# Properties predicted by machine learning

Calculations on trigonal ScCuMgP2 (scandium copper magnesium phosphide) in No. 156 with ML-r2SCAN meta-GGA yield a Debye temperature from the mean phonon frequency of 427 K.
With ML-r2SCAN+rVV10 and r2SCAN, we obtain for trigonal Li8 Pu1 S7 Se2 Sn3 in No. 156 a square of the maximum thickness-mode electromechanical coupling factor of 1.80 %.
With ML-r2SCAN meta-GGA, we obtain for trigonal As2 Mg1 Pd13 Sn2 Tm2 in No. 156 a luminous transmittance of a 10 nm thick film of 24.0 %.
Calculations on triclinic ZnNi3Sc4O10 (zinc nickel scandium oxide) in No. 1 with ML-r2SCAN+U yield a Poisson's coefficient ν of 0.308.